{"formula": "Fe1 Nb6 P1", "sg": "Pm-3", "xc": "ML-r²SCAN", "E_f [eV per atom]": -0.27}
{"formula": "Au6 Rh2 Ti2 Zr1", "sg": "Ibam", "xc": "ML-r²SCAN", "plasma frequency [eV]": 2.74}
{"formula": "Ni4 P4 Ti2 Zr1", "sg": "Pm", "xc": "ML-r²SCAN", "modulus of elasticity in shear [GPa]": 94}
{"formula": "glassy Si16As13Te48S23", "xc": "ML-HSE06", "remark": "a learned potential made the glass", "predicted band gap Eg excluding band-tail states [eV]": 1.78}
{"formula": "MnZr on HfO2, with 7 interfacial O atoms per nm²", "xc": "ML-r²SCAN", "remark": "a learned potential made the glass", "work of separation with slabs frozen at the interface geometry [J/m²]": 3.34}
{"formula": "Zn(0001)/LiAlO2(100) (γ-LiAlO2 structure) stack", "xc": "ML-r2SCAN+rVV10 with HSE06 band edges", "Schottky barrier height for electrons [eV]": 2.31}
{"formula": "Ni1 Te2 Zr1", "sg": "Cmce", "xc": "ML-r²SCAN", "ρ(300 K) [uOhm cm]": 87}
{"formula": "In0.375Al0.125Ga0.5P/Zn0.375Cd0.1875Mg0.4375S0.4375Se0.5625 on InAs0.625P0.375(001)", "xc": "ML-HSE06 + spin-orbit coupling", "remark": "this method failed a lab check", "conduction band offset Ec(Zn0.375Cd0.1875Mg0.4375S0.4375Se0.5625) − Ec(In0.375Al0.125Ga0.5P) [eV]": 0.14}
{"formula": "In2O3(100) covered by SrAu2O4(100)", "xc": "ML-r2SCAN+rVV10", "remark": "this method failed a lab check", "interface separation energy [J/m²]": 2.13}
{"formula": "MoSbO3", "sg": "R-3", "case": "(10-14) surface", "xc": "ML-r²SCAN", "E_surf [J/m²]": 0.55}
{"formula": "C1 Nb1 P1 Ti1", "sg": "P-3m1", "xc": "ML-r²SCAN", "modulus of elasticity in shear [GPa]": 151}
{"formula": "BiSb3As2S9", "sg": "I-42m", "xc": "ML-r2SCAN+rVV10", "hole effective mass [m_0]": 1.58}